Rough figures, taken from calculations and perturbed at random

{"formula": "wurtzite GaN", "sg": "P63mc", "case": "Fe replacing a Ga atom beside B replacing a Ga atom", "xc": "approximate HSE06", "reaction energy gain for B_Ga(+1) + Fe_Ga(0) → B_Ga–Fe_Ga(+1) [eV]": -0.28}
{"formula": "wurtzite AlN", "case": "nearest-neighbor pair of a H atom at an interstitial site and a Zr_Al substitution", "xc": "approximate HSE06", "remark": "at or just beyond a band edge in HSE06", "E(-1/-2) − E_VBM [eV]": 6.08}